Machine-learning estimates, not calculations

At the estimated HSE06 hybrid DFT level, the Sc-Na pair (Sc_Hf–Na_Hf) in baddeleyite-type hafnium dioxide shows a binding energy of the complex for (Na_Hf–Sc_Hf)⁻⁴ formed from Na_Hf⁻³ + Sc_Hf⁻¹ (positive = bound) of -0.55 eV. At the surrogate HSE06 hybrid DFT level, C on O's site next to interstitial vanadium (V, which isn't a vacancy) in hexagonal La2O3 [P-3m1] (remark: shallow levels aren't counted) shows a (-2/-3) level relative to the valence band maximum of 5.01 eV.